Rough figures, taken from calculations and perturbed at random.

We consider the O interstitial at the interface between Si0.75Ge0.25 and the Si(001) substrate (1.69·10¹⁴ at./cm²) (remark: the alloy is an ordered stand-in; a nearly equal site gives another shift), for which the approximate HSE06 segregation energy (from the interior of Si0.75Ge0.25) is 0.07 eV.
The approximate r2SCAN result for the energy relative to the main interface site (in place of Ga, in the interior of GaAs) of Mg in place of Ga or In at the interface of In0.5Ga0.5P on GaAs(001) (1.56×10¹⁴ per cm²) is about 0.1 eV.
Approximate r2SCAN+rVV10 work of separation for Imma BaAg2(011) on Pnma MoGe2(001): 1.55 J/m².
According to approximate r2SCAN (VASP, relaxed, k points: 6), the shift of the electron barrier for Si0.5Ge0.5 contacted by amorphous Ti0.50(Si,Ge)0.50 (sample 9) with Ga in place of Ge at site 3 of plane 5 (neighboring atoms: 3 Ge, 1 Si) equals about 1.10 eV.
If approximate r2SCAN+rVV10 with HSE06 band edges is used for PtTeSe/MoSeS bilayer (remark: this method failed a lab check: barrier for holes), the resulting hole barrier from the lower sheet into the upper is about -0.5 eV.
Checked the approximate r2SCAN upper bound on the migration barrier (in all three dimensions) for N_{i} migration in MoS2 (P63/mmc, bulk 2H, q = -1) and got about 3.0 eV.
When Al on Zr's site next to Cl on O's site in monoclinic ZrO2 (P21/c) is treated with approximate r2SCAN, the metastable transition level above valence band (+2/+1) is -0.10 eV.
As for a vacancy of Ga next to interstitial H in wurtzite GaN (P63mc), the transition level below conduction band (0/-1) with approximate HSE06 comes out at about 1.59 eV.
We consider a defect pair of a Zr atom occupying a Si lattice site and H at an interstitial site (Zr_{Si}–H_{i}) in quartz (SiO2) (P3221), for which the approximate HSE06 binding energy (positive if they attract) (between neutral defects) is 0.5 eV.
Within the approximate r2SCAN+rVV10 with HSE06 band edges approximation, the valence offset (film less substrate) for the orthorhombic SiS2(010)/orthorhombic Sb2Se3(100) heterojunction takes the value about -1.21 eV.
With exchange and correlation described by approximate HSE06+SOC, the hole barrier from the first layer into the second for the junction between ZnTe and HgCdSe (Hg content 37.5%) on GaSb(001) is 0.38 eV.
